ML-r²SCAN+rVV10 predicts that the HgMg₂Se₃(331̄) surface (Cc, monoclinic) has a γ_surf of 0.53 J m-2.